Estimates, from a fitted model

Columns: ML-estimated bandgap [eV]; ML-estimated static dielectric constant
Ca0.97Sr0.03Zn2Sb2S8: 2.11 13.3
Sr3AlS4Br (Pnma): 4.10 10.7
BaMnP2: 0.56 16.7
Cs2ZrI2Cl4: 3.06 8.5
Rb2ZnGe3S8: 3.23 7.9
Ga0.8In0.2Se: 1.87 10.4
La2CaPdO6: 1.85 18.5
Nd2N0.94I0.06Cl3 (Pbcn, No. 60): 3.58 12.2
KAs0.01Ta0.99O3 (Pm-3m): 3.52 501
Al0.98Cd0.02Sb0.99Te0.01: 1.69 12.0
K3Ga3Si7Te20: 1.35 12.0
Zn5B3FO9: 3.69 8.0
SrNiSeO: 0.86 14.3
MgMo2(AsO5)2: 2.90 12.1
NaFe5Se8: 0.57 14.8
CaLiC3N3: 5.83 5.5
AgLuSrTe3: 1.46 15.0
Ge7Ag4Te16: 0.47 22.9
Tl0.4Lu1.6O3: 3.49 13.3
Tb2FeS4: 1.19 15.2
Na2Al2Ga2SiS9: 3.95 8.1
HgAl2Te4: 1.79 12.2
Cu1.94Ag0.06AsH12C4Cl5: 3.11 4.26
Cd12Si17(Fe4O29)2: 2.91 10.2